Predictions of a model fitted to DFT for known or invented materials (not simulated directly)

Formula & Symmetry & Functional & Magnetisation [T] \\
\hline
Sn$_2$Cu$_2$Ti$_2$TaSr & C2/m & ML-r2SCAN+rVV10 & 0.014 \\
Mn$_{20}$Ge$_3$B$_6$ & Fm$\bar{3}$m & ML-r2SCAN & 0.393 \\
TiV2O6 & P21 & ML-r2SCAN+U & 0.247 \\
Al$_2$Cu$_7$MnSi$_2$ & P2/c & ML-r2SCAN & 0.002 \\
Pt$_5$Sn$_2$Fe$_3$V$_{12}$Sr$_9$ & R$\bar{3}$m & ML-r2SCAN & 0.014 \\
Al$_3$Ce$_2$LaCaSiO$_{12}$ & C2/c & ML-r2SCAN+U+rVV10 & 0.087 \\
Na2SrPuCl8 & I-4m2 & ML-r2SCAN & 0.140 \\
Cr$_8$AlTi$_6$Mg$_2$ & Fmm2 & ML-r2SCAN & 0.089 \\
Sr7Hf6Ir2OsO24 & P1 & ML-r2SCAN & 0.010 \\
Cd3VSe2F6 & P-3m1 & ML-r2SCAN+U+rVV10 & 0.052 \\
Mg$_2$Ti$_5$Fe$_5$Sb$_2$Ir$_2$ & R$\bar{3}$m & ML-r2SCAN & 0.003 \\
Zn$_4$CuMn & P4/mmm & ML-r2SCAN & 0.534 \\
Np$_8$YbHg$_4$Rb$_3$O$_{32}$ & P1 & ML-r2SCAN & 0.035 \\
IrLa$_2$Sr$_3$ & I4/mmm & ML-r2SCAN & 0.018 \\
RuCu$_2$GdBa$_2$O$_8$ & P4/mbm & ML-r2SCAN & 0.000 \\
GdLa$_2$Na$_3$Se$_6$ & Pm & ML-r2SCAN+rVV10 & 0.083 \\
IrSeO$_4$ & Pnc2 & ML-r2SCAN & 0.024 \\
CoLa$_6$Se$_4$ & Cmcm & ML-r2SCAN & 0.023 \\
In$_2$Cr$_4$CaNaO$_{16}$ & P3 & ML-r2SCAN+U & 0.040 \\
Au$_{24}$MoAl$_{23}$S$_{24}$ & P1 & ML-r2SCAN & 0.016 \\
TiNi7Hg3 & P-3 & ML-r2SCAN & 0.146 \\
osmium triiodide & P6$_{3}$/mcm & ML-r2SCAN+D3 & 0.013 \\
FeY2TaS6 & I41/amd & ML-r2SCAN+rVV10 & 0.007 \\
ReVFeSr$_3$O$_9$ & P$\bar{3}$m1 & ML-r2SCAN & 0.135 \\
LiVAu6 & Fm-3m & ML-r2SCAN & 0.002 \\
PdNi$_4$Ca$_2$Ge$_3$ & P$\bar{4}$m2 & ML-r2SCAN & 0.042 \\
FeZr$_4$MgO$_{10}$ & P3m1 & ML-r2SCAN+U & 0.008 \\
Nb4V2Tc2Te2S11 & P-1 & ML-r2SCAN+rVV10 & 0.004 \\
ZrCrTeIn & P4mm & ML-r2SCAN & 0.047 \\
Bi$_2$VZr$_3$Hf$_3$ & P$\bar{6}$2m & ML-r2SCAN & 0.028 \\
Hg$_3$ZnNp$_8$S$_4$O$_{32}$ & P$\bar{1}$ & ML-r2SCAN & 0.223 \\
Fe$_{16}$MnTa$_7$Si$_8$ & R3m & ML-r2SCAN & 0.125 \\